# Learned estimates of DFT results for materials that may not exist

Ga1 La7 P8 in F4̄3m, cubic, Va_P
functional: ML-r2SCAN+rVV10 with HSE06 band edges
remark: further charges may be stable
charge-state transition level (0/+1) referenced to the VBM: 0.53 eV

CdZn4Se5 in R3m, interstitial Se
functional: ML-HSE06
remark: further charges may be stable
charge-state transition level (0/+1) referenced to the VBM: 0.25 eV

Ac1 S3 Sb1 in Pna2₁, orthorhombic, Sᵢ
functional: ML-r2SCAN+rVV10 with HSE06 band edges
remark: further charges may be stable
charge-state transition level (0/+1) referenced to the VBM: 0.29 eV

Dy1 Li1 Te2 in R3̄m, rhombohedral, Sb_Dy
functional: ML-HSE06
remark: further charges may be stable; 4f levels left out
charge-state transition level (0/+1) referenced to the VBM: 0.36 eV

La2 S5 Sn1 in Pbam, orthorhombic, As_S
functional: ML-r2SCAN with HSE06 band edges
remark: further charges may be stable
charge-state transition level (0/+1) referenced to the VBM: 0.43 eV

Cu1 Sc1 Se2 in P2₁/c, monoclinic, Cr_Cu
functional: ML-HSE06
remark: further charges may be stable
charge-state transition level (0/+1) referenced to the VBM: 0.54 eV

Ga3 Se4 in P1̄, triclinic, Seᵢ
functional: ML-HSE06
remark: further charges may be stable
charge-state transition level (0/+1) referenced to the VBM: 0.49 eV

Cu1 P10 in P1̄, triclinic, O_P
functional: ML-r2SCAN+rVV10 with HSE06 band edges
remark: further charges may be stable
charge-state transition level (0/+1) referenced to the VBM: 0.92 eV

Ga4 O8 Ti1 in C2/m, monoclinic, Hᵢ
functional: ML-r2SCAN with HSE06 band edges
remark: further charges may be stable
charge-state transition level (0/+1) referenced to the VBM: 3.55 eV

Au1 K2 P1 in Cmcm, orthorhombic, Ca_Au
functional: ML-DD-RSH-CAM
remark: further charges may be stable
charge-state transition level (0/+1) referenced to the VBM: 1.62 eV

Ba2 Bi1 In1 S5 in Cmc2₁, orthorhombic, Si_In
functional: ML-r2SCAN+rVV10 with HSE06 band edges
remark: further charges may be stable
charge-state transition level (0/+1) referenced to the VBM: 2.09 eV

ZnSe in P63mc, interstitial Zn
functional: ML-HSE06
remark: further charges may be stable
charge-state transition level (0/+1) referenced to the VBM: 1.90 eV

RbNdMo2O8 in Pbcn, interstitial H
functional: ML-r2SCAN with HSE06 band edges
remark: further charges may be stable; 4f levels left out
charge-state transition level (0/+1) referenced to the VBM: 3.86 eV

Cd4Te3S in Pmm2, V on Cd's site
functional: ML-r2SCAN+rVV10 with HSE06 band edges
remark: further charges may be stable
charge-state transition level (0/+1) referenced to the VBM: 0.77 eV

O6 Pb1 Ti2 in P3̄1m, trigonal, F_O
functional: ML-r2SCAN with HSE06 band edges
remark: further charges may be stable
charge-state transition level (0/+1) referenced to the VBM: 2.34 eV

Cd1 S1 Te4 Zn4 in I4̄, tetragonal, Sᵢ
functional: ML-HSE06
remark: further charges may be stable
charge-state transition level (0/+1) referenced to the VBM: 0.13 eV

Al1 In1 O3 in P6₃/mmc, hexagonal, Oᵢ
functional: ML-HSE06
remark: further charges may be stable
charge-state transition level (0/+1) referenced to the VBM: 0.83 eV

Be1 Mg1 Te2 in Pmn2₁, orthorhombic, Sb_Te
functional: ML-HSE06
remark: further charges may be stable
charge-state transition level (0/+1) referenced to the VBM: 0.30 eV

As2 Bi4 O11 in P1̄, triclinic, Oᵢ
functional: ML-HSE06
remark: further charges may be stable
charge-state transition level (0/+1) referenced to the VBM: 0.92 eV

S3 Ta1 Tl1 in Pnma, orthorhombic, W_Ta
functional: ML-DD-RSH-CAM
remark: further charges may be stable
charge-state transition level (0/+1) referenced to the VBM: 0.66 eV

BaFe2S4 in Fddd, interstitial H
functional: ML-DD-RSH-CAM
remark: further charges may be stable
charge-state transition level (0/+1) referenced to the VBM: 1.79 eV

Ag1 Ca1 Sb1 in Pnma, orthorhombic, Ho_Ca
functional: ML-r2SCAN with HSE06 band edges
remark: further charges may be stable; 4f levels left out
charge-state transition level (0/+1) referenced to the VBM: 0.37 eV

CuHg2InS4 in Pmn21, Sn on In's site
functional: ML-HSE06
remark: further charges may be stable
charge-state transition level (0/+1) referenced to the VBM: 0.73 eV

Rb1 S2 Y1 in R3̄m, rhombohedral, Zr_Y
functional: ML-r2SCAN+rVV10 with HSE06 band edges
remark: further charges may be stable
charge-state transition level (0/+1) referenced to the VBM: 2.63 eV

Cu1 Fr1 S3 Th1 in Cmcm, orthorhombic, N_S
functional: ML-HSE06
remark: further charges may be stable
charge-state transition level (0/+1) referenced to the VBM: 0.30 eV

Hg1 Se3 Zn2 in Cc, monoclinic, Hᵢ
functional: ML-r2SCAN+rVV10 with HSE06 band edges
remark: further charges may be stable
charge-state transition level (0/+1) referenced to the VBM: 1.39 eV

Ag1 Se2 Tm1 in P2₁2₁2₁, orthorhombic, Sr_Ag
functional: ML-r2SCAN with HSE06 band edges
remark: further charges may be stable; 4f levels left out
charge-state transition level (0/+1) referenced to the VBM: 2.02 eV

NiV2O6 in C2/m, interstitial O
functional: ML-HSE06
remark: further charges may be stable
charge-state transition level (0/+1) referenced to the VBM: 1.42 eV

BaInGa3As4 in P-1, As on In's site
functional: ML-r2SCAN+rVV10 with HSE06 band edges
remark: further charges may be stable
charge-state transition level (0/+1) referenced to the VBM: 0.27 eV

Hf1 S4 Si1 in P4₃32, cubic, Cl_S
functional: ML-HSE06
remark: further charges may be stable
charge-state transition level (0/+1) referenced to the VBM: 2.11 eV

Cu2 Hg1 S2 Se2 Si1 in Fmm2, orthorhombic, P_Si
functional: ML-HSE06
remark: further charges may be stable
charge-state transition level (0/+1) referenced to the VBM: 1.28 eV

Be3 Mg3 S8 Zn2 in P1, triclinic, S_Zn
functional: ML-r2SCAN with HSE06 band edges
remark: further charges may be stable
charge-state transition level (0/+1) referenced to the VBM: 1.01 eV